Q: What does ML-r2SCAN meta-GGA give for the Ru-Co-Al compound Ru4CoAl (space group P4/mmm)?
A: The shear modulus is 136 GPa.